Values estimated by a neural network for possibly hypothetical materials (not calculations).

1. PdSeTe (space group I4122, tetragonal): ML-r2SCAN+rVV10 B0 60 GPa